Estimated by a model fitted to DFT

ML-estimated r2SCAN+rVV10 gives B1 NdS(100) on top of orthorhombic Nb5B6(010) an interface separation energy of 2.25 J m⁻². ML-estimated r2SCAN+rVV10 predicts that P6/mmm HfB2(10-11) on Pa-3 PdAs2(110) has an interface separation energy of 2.44 J m⁻². ML-estimated r2SCAN+rVV10 gives orthorhombic Cu3Ge(001) on top of rhombohedral SrNiF6(11-20) (remark: this method failed a lab check: work of separation) an interface separation energy of 1.59 J m⁻². ML-estimated r2SCAN+rVV10 gives orthorhombic BaMgF4(010) on top of tetragonal LaCuOS(102) an interface separation energy of 0.76 J m⁻². ML-estimated r2SCAN+rVV10 gives orthorhombic BaAg2(121) on top of tetragonal SnO2(101) (remark: this method failed a lab check: work of separation) an interface separation energy of 1.96 J m⁻². ML-estimated r2SCAN+rVV10 predicts that MgCu2-type ScNi2(111) on top of tetragonal CuAl2(110) has an interface separation energy of 4.35 J m⁻². ML-estimated r2SCAN+rVV10 predicts that face-centered cubic Al(111) on top of β-ThCl4(100) (remark: this method failed a lab check: work of separation) has an interface separation energy of 0.16 J m⁻². ML-estimated r2SCAN+rVV10 gives tetragonal WSi2(001) on top of HfO2(010) [Pbca] (remark: this method failed a lab check: work of separation) an interface separation energy of 2.11 J m⁻². ML-estimated r2SCAN+rVV10 gives CrSi2-type TaGe2(10-10) on top of SiO2(100) [P41212] (remark: this method failed a lab check: work of separation) an interface separation energy of 2.9 J m⁻². ML-estimated r2SCAN+rVV10 predicts that tetragonal ZrS(001) on top of tetragonal Sr2Nb5O9(001) has an interface separation energy of 0.91 J m⁻². ML-estimated r2SCAN+rVV10 gives orthorhombic IrGe(101) on top of cubic GaN(110) (remark: this method failed a lab check: work of separation) an interface separation energy of 1.99 J m⁻². ML-estimated r2SCAN+rVV10 predicts that Ru(0001) on MnP-structured PdSi(011) (remark: this method has passed no lab check, and failed one on pairs that react) has a work of interfacial separation per unit area of 3.87 J m⁻². ML-estimated r2SCAN+rVV10 gives P63/mmc Os(0001) on I41/amd ThSiO4(100) (remark: this method failed a lab check: work of separation) an interface separation energy of 1.41 J m⁻². ML-estimated r2SCAN+rVV10 predicts that orthorhombic ZrTe5(021) on top of fcc Cu(100) has an interface separation energy of 1.36 J m⁻². ML-estimated r2SCAN+rVV10 predicts that cubic Ti2C(100) on top of trigonal MgCl2(0001) (remark: this method failed a lab check: work of separation) has an interface separation energy of 0.4 J m⁻². ML-estimated r2SCAN+rVV10 gives P63/mmc TaS2(0001) on Fm-3m K2PtCl6(111) (remark: this method failed a lab check: work of separation) an interface separation energy of 0.29 J m⁻².